Surrogate-model predictions

[ML-estimated HSE06] bulk hexagonal BN, Cl at a N site paired with Zn at a B site: binding energy (positive if they attract) (Cl_N(+2) + Zn_B(-1) → Cl_N–Zn_B(+1)) = 3.44 eV
[ML-HSE06] alpha-Al2O3 in R-3c, Cu interstitial in the first coordination shell of the Ba_Al substitutional defect (remark: shallow levels aren't counted): E(+1/0) − E_VBM = 3.21 eV
[ML-HSE06] diamond, P_C-Cr_i complex: binding energy for E_F pinned at the conduction band's bottom = 2.84 eV
[ML-HSE06] 3C-GaP, B occupying one Ga site immediately neighbouring a vacant P site: binding energy (positive if they attract) (B_Ga(0) + v_P(-1) → B_Ga–v_P(-1)) = -0.05 eV